Learned estimates of DFT results (not simulated directly)

Y-Sc-Ga compound YScGa6 (P-6m2), (10-11)-oriented surface by ML-DFT (r2SCAN) → E_vac − EF 4.17 eV